La2SnS (space group Cmcm, No. 63) by ML-r2SCAN+rVV10 → elastic constant (C13) 53 GPa
Li2SnI4 (space group R-3m, No. 166) by ML-r2SCAN+rVV10 → vibrational free energy (1000 K) -544 meV/atom
Ca3C3Se (space group P-6m2, No. 187) by ML-r²SCAN → strongest infrared line's intensity 2777 km/mol
TiCuNi (space group Pnma) by ML-r²SCAN → interband ε2 (1 eV) 24.8
Ag2B2TeS3 (space group C2) by ML-r2SCAN shifted to the HSE06 gap → refractive index at long wavelengths 2.78
FrNF6 (space group R-3, No. 148) by ML-r2SCAN shifted to the HSE06 gap → Abbe number 40.8
YCo7 (space group Fm-3m, No. 225) by ML-r²SCAN → interband ε2 (0.5 eV) 80
Y6PtMg (space group P-31c, No. 163) by ML-r²SCAN → estimated band gap with spin-orbit coupling 0.00 eV
Ba3MnTh2O9 (space group P-3m1, No. 164) by ML-r2SCAN+U → log moment slope with log volume 0.38
zinc selenide/In0.3125Al0.6875P, strained to GaAs (001) by ML-HSE06 + SOC → estimated second layer's gap 2.12 eV
OsGa2(111) surface (space group Fddd, No. 70) by ML-r²SCAN → estimated gap at face 0.00 eV
Lu3NiGaSe7 (space group P63, No. 173), at 300 K by ML-r²SCAN → frequency below which heat is carried (50%) 28.4 cm-1